Machine-learning estimates, not calculations

ML-HSE06 run on SiGe, ordered as zinc blende (the real alloy is random), Ga on Ge's site next to interstitial Be finished: binding energy for all-neutral constituents = 0.74 eV
surrogate HSE06 run on B3 AlAs, complex of Ge at an Al site and Mg replacing an Al atom finished: binding energy for E_F pinned at the valence band's top = 0.37 eV
estimated HSE06 run on silicon (Si), complex of interstitial vanadium and a substitutional S impurity finished: complex binding energy for neutral defects (energy released on pairing) = 1.65 eV
ML-estimated HSE06 run on alpha-quartz SiO2, Li_i defect immediately neighbouring one Be atom in place of a host Si atom finished: pair binding energy at total charge +1 = 0.65 eV
surrogate HSE06 run on alpha-Al2O3 in R-3c, Zn at a site normally held by Al and Be at a site normally held by Al on neighbouring sites finished: pair binding energy at total charge 0 = 0.56 eV
ML-HSE06 run on hexagonal La2O3, Li atom occupying a La site next to Y on the La site finished: binding energy (positive if they attract) (Li_La(-2) + Y_La(0) → Li_La–Y_La(-2)) = 0.15 eV
estimated HSE06 run on alpha-quartz GeO2 in P3121, S at a site normally held by O with Sn at a site normally held by Ge as its nearest neighbour finished: Fermi-level-dependent binding energy at the host's own trapped hole's level = 1.2 eV
ML-HSE06 run on diamond-cubic Ge in Fd-3m, complex of N substituting for Ge and P substituting for Ge finished: binding energy of the neutral pair = 1.47 eV
ML-HSE06 run on 4H-SiC, complex of a Cl_Si substitution and O in place of one Si atom finished: Fermi-level-dependent binding energy at the conduction band's bottom = 1.55 eV
ML-predicted HSE06 run on wurtzite GaN, Hf in place of one Ga atom paired with substitutional Mo on the Ga sublattice finished: binding energy of the +2 complex = -0.22 eV
ML-HSE06 run on bixbyite Sc2O3, Mn at a site normally held by Sc with the Mg-on-Sc substitution as its nearest neighbour finished: binding energy of the complex formed via Mg_Sc(-1) + Mn_Sc(-2) → Mg_Sc–Mn_Sc(-3) = -0.38 eV
surrogate DFT-HSE06 run on C in Fd-3m, Al on C's site next to vanadium (V, which isn't a vacancy) on C's site finished: binding energy (positive if they attract) (Al_C(-1) + vanadium_C(-1) → Al_C–vanadium_C(-2)) = -1.67 eV
ML-predicted HSE06 run on polar orthorhombic HfO2, Ta substituting for Hf beside Sn replacing a Hf atom finished: binding energy of the +1 complex = 0.13 eV
ML-estimated HSE06 run on monoclinic ZrO2, complex of gallium in place of one zirconium atom and an extra, interstitial beryllium atom finished: complex binding energy for total charge -1 = 0.79 eV
estimated HSE06 run on h-BN in P63/mmc, Li atom occupying a B site next to a vacancy on the B site finished: binding energy (positive if they attract) (Li_B(-1) + v_B(-1) → Li_B–v_B(-2)) = 1.94 eV
surrogate HSE06 run on bulk 2H-WS2, Ge on W's site next to N on S's site finished: defect-pair binding energy for Ge_W(0) + N_S(0) → Ge_W–N_S(0) = 0.01 eV
ML-HSE06 run on wurtzite AlN in P63mc, complex of a Br atom occupying a N site and La substituting for Al finished: charge-conserving binding energy for Br_N(0) + La_Al(0) → Br_N–La_Al(0) = 0.51 eV
ML-HSE06 run on InGaZnO4 in P2/m, Li_In-S_O complex, an ordered alloy finished: binding energy for all-neutral constituents = 2.81 eV
ML-estimated HSE06 run on Cu2O in Pn-3m, Li substituting for Cu with substitutional Be on the Cu site as its nearest neighbour finished: binding energy of the neutral pair = 0.13 eV
ML-predicted HSE06 run on zinc-blende InP in F-43m, one Al atom in place of a host In atom immediately neighbouring the B_In substitutional defect finished: binding energy of the pair in charge state 0 = -0.11 eV
ML-predicted HSE06 run on rock-salt MgO, P substituting for Mg with the Hf-on-Mg substitution as its nearest neighbour finished: binding energy (attraction positive) for Hf_Mg(0) + P_Mg(-2) → Hf_Mg–P_Mg(-2) = 2.27 eV
ML-predicted HSE06 run on β-Si3N4, substitutional I on the N sublattice next to a Li atom occupying a Si site finished: binding energy evaluated at the conduction band's bottom = 1.02 eV
ML-HSE06 run on zinc-blende CdTe, Ta substituting for Cd beside In replacing a Cd atom finished: binding energy evaluated at mid-gap = -0.19 eV
ML-predicted HSE06 run on zinc-blende GaAs, substitutional C on the As site adjacent to Ba substituting for Ga finished: fixed-charge binding energy (q = 0) = 0.82 eV